Approximate values: calculated results with some random noise added.

Evaluating the migration barrier within the (1 0 0) plane for Ni hopping between interstitial positions in monoclinic zirconium dioxide (charge state +2) (remark: At the highest saddle the closed shell isn't the lowest electronic state; If the spin changes on the way, to 2 unpaired electrons, the barrier in r2SCAN could be as low as 3.06 eV; If the spin changes on the way, to 2 unpaired electrons, the barrier in HSE06 could be as low as 2.79 eV) with approximate r²SCAN gives about 3.53 eV.
With approximate HSE, the metastable (+4/+3) level's depth below the conduction band minimum for a pair made of N replacing O and H in an interstitial position in rutile stannic oxide is 2.7 eV.
The approximate r2SCAN+rVV10 with HSE06 band edges band offset CBM(ScNbO4) − CBM(InSb) for P2/c ScNbO4(010) on F-43m InSb(110) is about 2.2 eV.
Our approximate HSE estimate of the Eb (neutral defects, positive = bound) for a pair made of substitutional Al and substitutional Sn in germanium (Ge) is about -0.20 eV.
Approximate r²SCAN predicts the solute segregation energy at the strongest trapping site for Si in the Co matrix (T = 700 K) to be about -0.3 eV.
